README: all listed values are machine-learned estimates of what the stated method would give and should not be cited as calculations or measurements. Some random noise has been added.

The impurity-modified work of separation obtained with ML-predicted r2SCAN for Bi(0001) on CoSi2(110) with 2.5 atoms/nm² of C trapped beneath the film (remark: not checked against measurements) is about 0.48 J/m².
The value we adopt for the ML-predicted r²SCAN+rVV10 work of separation (relaxed separated slabs minus the joined interface, per unit area, with the impurity on its preferred side) of NiAl(110)/Ti2N(110) with Al impurities at 4.8e14 cm⁻² between film and substrate (remark: this method has passed no lab check, and failed one on pairs that react) is 3.01 J/m².
The entry for TiN(110) coated with Pd(111), with 9.1 atoms of H per square nanometre at the boundary (remark: this method has passed no lab check, and failed one on pairs that react) records the ML-predicted r²SCAN+rVV10 relaxed separation work (lower of the values for leaving the impurity on the film or on the substrate) as about 2.3 J/m².
Estimated relaxed work of separation (cost per unit area of detaching the film, with the impurity on the more favourable face) for CuAu(101) on C54-structured TiSi2(111) with a sheet density of 1.5e14 O atoms per cm² trapped beneath the film (remark: not checked against measurements) (ML-predicted r2SCAN): 1.93 J/m².
Note that the ML-predicted r2SCAN relaxed interfacial work of separation for the Cu(111)/YTaO4(010) boundary decorated with 7.5 atoms/nm² of Al (remark: not checked against measurements) is 0.8 J/m².
If you need the relaxed film-substrate work of separation for the Cu(111)-on-β-gallia-structured Ga2O3(010) interface carrying O at 0.72 monolayer coverage (remark: this method failed a lab check: a work of adhesion's change between two substrates), ML-predicted r²SCAN+rVV10 gives about 1.2 J/m².
